Estimates, from a fitted model

For each compound: ML-estimated fundamental band gap [eV]; ML-estimated coefficient of linear thermal expansion [10⁻⁶/K]; ML-estimated formation enthalpy [eV/at.]; ML-estimated highest optical phonon frequency [cm⁻¹]; ML-estimated melting point T_m [K]
Ga3SbAs2: 0.88 6.4 -0.34 260 1200
CsH6BCl4O3: 6.80 34.5 -1.4 3000 450
CdHNa2S4Sb: 2.57 19.8 -0.72 990 800
Sr10Si16B6O51: 7.42 9.9 -3.2 1300 1700
Tl0.075Cu0.675Ag0.2InTe2 (I-42d): 0.92 9.2 -0.33 190 960
CuAl2GeS2 (I-4m2): 1.21 9.7 -0.63 420 1200
Bi0.46Sb1.54Se2.76S0.24: 1.00 17.5 -0.26 250 870
TbH3(CO2)3: 5.32 17.6 -1.6 3100 740